Values estimated by a neural network for real and hypothetical materials (not simulated directly):

formula & space group & theory & remark & result \\
\hline
rhombohedral LaAlO$_3$(0001) contacted by TiSi(210) & - & ML-r2SCAN+rVV10 with HSE06 band edges & this method failed a lab check & barrier height Φ$_{Bp}$ 4.26 eV \\
tetragonal Y$_4$ZnAl$_3$ & P4/mmm & ML-r2SCAN & - & crystallographic density D$_x$ 4.44 g/cm3 \\